# ML estimates for materials that may not exist

| Compound | Space group | Method | Result |
|---|---|---|---|
| Sc2Ti2Ga intermetallic | Immm, #71 | ML-r²SCAN | free-carrier plasma frequency 2.3 eV |
| BaAl6Te2Ir | Cmcm, #63 | ML-r²SCAN | free-carrier plasma frequency 2.7 eV |
| Ti4Ga3Cu | P4/mmm | ML-r²SCAN | free-carrier plasma frequency 4.0 eV |
| Ni5Ir4Si4 (nickel iridium silicide) | I4/m, #87 | ML-r²SCAN | free-carrier plasma frequency 3.1 eV |
| Cu2AgIn intermetallic | Fm-3m, #225 | ML-r²SCAN | free-carrier plasma frequency 9.0 eV |
| TiGa4Zn5 intermetallic | C2/m, #12 | ML-r²SCAN | free-carrier plasma frequency 4.7 eV |
| La14Se3N2Cl16 | R-3m | ML-r2SCAN+rVV10, from the Fermi surface | mean plasma energy ħω_p 1.6 eV |
| TlZnIn2Pt4 intermetallic | I4, #79 | ML-r²SCAN | free-carrier plasma frequency 5.4 eV |